Neural-network predictions for real and hypothetical materials

[ML-r2SCAN] Ca13ScInIr4 (P-43m): lowest plasmon = 9.6 eV
[ML-r2SCAN] TaPt3 (P63/mmc, no. 194): rms Fermi velocity = 3.69 ×10⁵ m/s
[ML-r2SCAN+rVV10, against HSE06's band edges] Sb3IrS6 (Pmc21, no. 26), phosphorus-for-sulfur substitution: defect's deepest level, from the nearer band edge = 0.396 eV
[ML-r2SCAN] Ba24Sr4In6Ga3Ni2 (C2/m, no. 12): longitudinal sound speed = 2.44 km/s
[ML-r2SCAN+rVV10 with HSE06 band edges] CdCN2(01-12)/SnSb2Te4(0001): conduction offset (film less substrate) = 2.70 eV
[ML-r2SCAN] Nb10Zn5W3N2 (Pna21, no. 33): lowest plasma frequency = 1.65 eV
[ML-r2SCAN] Sr2MnPt (Pmc21): hydrostatic bulk modulus = 36 GPa
[ML-r2SCAN] Mn3ZnIr2Au6 (Pmmn, no. 59): interband ε2 (5 eV) = 6.49